NbAlO5 in No. 85 by ML-r2SCAN+U+rVV10 -> G-modulus 47.4 GPa
SnGa2Ta in No. 119, (112) slab by ML-r²SCAN -> surface energy 0.88 J/m^2
Ir(111)–1L PdSe2 interface by ML-r2SCAN+rVV10 with HSE06 band edges (remark: this method failed a lab check) -> Ec − EF at the interface 1.06 eV
La4Ag2Au5 in P2/m by ML-r²SCAN -> estimated band gap Eg 0.00 eV
Sr3LaMg8P8O32 in No. 143 by ML-PBE0 -> E_f -2.83 eV per atom
Pm-3n V3Sn(100) on P63/mmc Ti2AlC(0001) by ML-r2SCAN+rVV10 (remark: this method failed a lab check) -> work of separation (WoS) 3.94 J/m^2
Pt3Sn(111) on MoB(110) (α-MoB structure) by ML-r2SCAN+rVV10 (remark: this method failed a lab check) -> interfacial cleavage energy 3.32 J/m^2
crystalline TaHfN2 in contact with HfSiO4 by ML-r²SCAN (remark: a learned potential made the glass) -> unrelaxed work of separation 0.77 J/m^2
GaNa2Se2S in No. 12 by ML-r2SCAN+rVV10 -> electron band mass 0.46 m0
SnCu2TeS2 in No. 36, (100) slab by ML-r2SCAN+rVV10 -> surface energy 0.39 J/m^2
Cu6Y2Sr2Ba2O13 in No. 42 by ML-r²SCAN -> effective hole mass 0.69 m0
CsLa3Cd6As4O21 in Pc by ML-r²SCAN -> estimated band gap Eg 2.56 eV
GaAs1−xPx (x = 0.0625)–GaAs heterointerface grown on AlAs0.625P0.375(001) by ML-HSE06+SOC (remark: this method failed a lab check) -> valence band step from GaAs to GaAs0.9375P0.0625 -0.04 eV
BeMgSe2 in No. 122, Al replacing Be (Al_Be), in the growth regime where the defect forms most readily by ML-r2SCAN with HSE06 band edges (remark: further charges may be stable) -> defect formation energy with EF halfway between the VBM and CBM -0.19 eV
CdHg3Se4 in No. 31 by ML-r2SCAN+rVV10 (remark: without LO-TO splitting) -> maximum zone-center phonon frequency (no LO-TO splitting) 190 cm^-1
Ga2Bi2Ag2Se3Cl8 in No. 190, (10-10) slab, from the bulk band edges by ML-HSE06 -> valence band maximum below the vacuum level 6.95 eV
Ti3Cd in contact with Al2O3 by ML-r²SCAN (remark: a learned potential made the glass) -> unrelaxed work of separation 2.08 J/m^2
CdxMg1−xS (x = 0.9375)–GaSb heterointerface grown on GaSb(110) by ML-HSE06+SOC (remark: this method failed a lab check) -> valence band step from GaSb to Cd0.9375Mg0.0625S -1.89 eV
PuKF6 in No. 12 by ML-r2SCAN+rVV10 -> electron band mass 20.4 m0
GaIn3Ru2Ca2 in No. 8 by ML-r²SCAN -> ωp 3.73 eV
GeAg8 in No. 141, neutral Ag monovacancy (V_Ag), Ag-rich regime by ML-r²SCAN -> E_form 0.48 eV
Si6H5K2NaO7 in No. 2, Cl replacing O (Cl_O) by ML-r2SCAN+rVV10 with HSE06 band edges (remark: further charges may be stable) -> (+/0) level relative to the valence band maximum 2.59 eV
Ni(111) on layered boron nitride-type BN(0001) by ML-r2SCAN+rVV10 with HSE06 band edges -> Ec − EF at the interface 3.14 eV
La3PS6 in No. 36 by ML-r2SCAN+rVV10 -> effective hole mass 1.99 m0